ML-r²SCAN+rVV10 predicts that Zr5Bi2Sb2P4 (Pm) has a plasma frequency of 2.02 eV.

ML-DFT-r2SCAN predicts that Rh$_5$Pt$_4$Sn$_4$ (I4/m, #87) has a plasma frequency of 3.12 eV.

ML-DFT-r2SCAN predicts that Ba$_5$Mg$_{12}$Ga$_6$Sn$_{10}$ (P1, #1) has a plasma frequency of 1.86 eV.

ML-r²SCAN, from the Fermi surface predicts that CaNdCo$_3$ (Cmc2$_1$, #36) has a mean plasma frequency of 1.83 eV.

ML-DFT-r2SCAN gives Ti$_3$TaFe$_8$ (R3m, #160) a plasma frequency of 3.48 eV.

ML-DFT-r2SCAN predicts that Mn$_2$Fe$_3$NiSi$_2$ (P4$_2$/nnm, #134) has a plasma frequency of 2.90 eV.

ML-DFT-r2SCAN gives Ti$_3$Co$_6$Sn$_2$Si (I4/mmm, #139) a plasma frequency of 2.61 eV.

ML-DFT-r2SCAN gives NiRuPt (I4/mmm, #139) a plasma frequency of 5.75 eV.